Estimates, from a fitted model

For CsNa2H9F12: ML-estimated melting point ≈ 350 K